Co3B7O13I (No. 161) by ML-r2SCAN+U => me* 36 mₑ